Machine-learning estimates, not calculations

ML-r2SCAN+rVV10 predicts that TaC(100) [Fm3̄m] grown on HfO₂(010) [Pbca] (remark: this method failed a lab check: work of separation) has a work of separation of 1.7 J m-2.
ML-r2SCAN+rVV10 gives Ir(111) on VN(110) (rock salt structure) (remark: this method has passed no lab check, and failed one on pairs that react) a work of separation of 3.6 J m-2.
ML-r2SCAN+rVV10 predicts that Ge₄As₂Te₇(0001) [R3̄m] grown on GaSe(0001) [P6̄m2] has a work of separation of 0.2 J m-2.
ML-r2SCAN+rVV10 predicts that PdAs₂(110) [Pa3̄] grown on Ba₂BiSbO₆(112̄0) [R3̄] (remark: this method failed a lab check: work of separation) has a work of separation of 1 J m-2.
ML-r2SCAN+rVV10 predicts that Sc₂C(101̄0) [P3̄m1] grown on TiN(100) [Fm3̄m] has a work of separation of 1.5 J m-2.
ML-r2SCAN+rVV10 predicts that Y(0001) bonded to TaC(001) (remark: this method has passed no lab check, and failed one on pairs that react) has a work of separation of 2.9 J m-2.
ML-r2SCAN+rVV10 predicts that NiB(111) [Cmcm] grown on RbLuSe₂(101̄4) [R3̄m] (remark: this method failed a lab check: work of separation) has a work of separation of 0.7 J m-2.
ML-r2SCAN+rVV10 predicts that P63/mmc Zr(0001) on I4/mcm Hf2Si(101) has a work of separation of 3.5 J m-2.
ML-r2SCAN+rVV10 gives Li(110) bonded to N-terminated ε-TaN-structured TaN(112̄1) (remark: this method has passed no lab check, and failed one on pairs that react) a work of separation of 2.5 J m-2.
ML-r2SCAN+rVV10 predicts that Ba(110) bonded to MoO₂(100) (remark: this method has passed no lab check, and failed one on pairs that react) has a work of separation of 1.9 J m-2.
ML-r2SCAN+rVV10 gives TiN(100) [Fm3̄m] grown on Pb(111) [Fm3̄m] a work of separation of 0.8 J m-2.
ML-r2SCAN+rVV10 predicts that Co(0001) bonded to Si₂N₂O(010) (remark: this method failed its lab check) has a work of separation of 2.5 J m-2.